Calculated results with some random noise added

| Formula | Space group | System | Method | Remark | Result |
|---|---|---|---|---|---|
| cubic Y2O3 | Ia-3 | H_i-O_i pair | approximate HSE06 | - | binding energy for H_i(+1) + O_i(-2) → H_i–O_i(-1) 0.51 eV |
| anatase TiO2 | - | first-neighbour pair formed by Mg at a site normally held by Ti and the O monovacancy | approximate HSE06 | Mg_Ti–v_O(+2) is lower with its parts further apart; the host may rearrange around Mg_Ti–v_O(+2); the host may rearrange around Mg_Ti(+2) | binding energy evaluated at the host's own trapped hole's level -0.25 eV |